Note: every value here is a machine-learned estimate of the named method's result; none was calculated or measured. Some random noise has been added.

The short answer is that the surrogate HSE binding energy of the complex for neutral defects (energy released on pairing) for a Pd(Si)-Oᵢ pair in diamond cubic Si is about 0.4 eV.
For gold(111) bonded to Mo-terminated rhombohedral MoB2-structured molybdenum diboride (0001) with 5.5e14 F atoms per square centimetre in between (remark: not checked against measurements), the relaxed adhesion energy (work per area to split the interface, minimized over which surface keeps the impurity) at the surrogate r²SCAN level of theory is 1.1 J/m^2.
We report the surrogate r²SCAN interfacial work of separation (both surfaces relaxed, impurity retained by the one that binds it more strongly) for the interface between palladium(111) and zirconia(210) (polar orthorhombic hafnia type) containing an amount of Cl equivalent to 0.44 ML (remark: not checked against measurements) as 0.3 J/m^2.
If you need the binding energy (neutral defects, energy released on pairing) for a Ba-on-Si substitution complexed with a Fe interstitial in beta-Si3N4, surrogate HSE gives about 6.7 eV.
According to surrogate r²SCAN, the interfacial work of separation (both surfaces relaxed, impurity retained by the one that binds it more strongly) for niobium(110) in contact with YB-terminated aluminium diboride-structured yttrium diboride (11-21) across an interface containing N at a dose of 3.1e14 cm^-2 (remark: not checked against measurements) equals 3.3 J/m^2.
For reference, the surrogate HSE binding energy of the complex (> 0 is attractive) for neutral pair from neutral constituents for chlorine substituting for nitrogen complexed with chlorine at an interstitial site in zinc-blende BN is about 3.4 eV.
Based on surrogate r²SCAN, the segregation energy per dopant atom for YRh5 (relaxed from COD 1523668) on silicon(110) with a single C interstitial at the interface (remark: an idealized interface) is estimated at -2.38 eV.
Method: surrogate r²SCAN; property: impurity-modified work of separation; structure: an interface holding 12.2 Mn atoms per square nanometre between ruthenium(0001) and fluorite-structured strontium fluoride (111) (remark: not checked against measurements); value: about 0.7 J/m^2.
With exchange and correlation described by surrogate HSE, the complex binding energy (positive if bound) for neutral defects for interstitial B next to interstitial Mn in zinc-blende AlAs (F-43m) is 3.1 eV.
The surrogate HSE functional places the overall binding energy for a vacancy decorated with two Mg and two Zn on adjacent substitutional sites in α-germanium (remark: all defects neutral) at about 4.2 eV.
The table lists the surrogate HSE complex binding energy (positive if bound) for neutral pair from neutral constituents for the C-Nb pair (C_i–Nb_Ge) in diamond-cubic Ge as 2.2 eV.
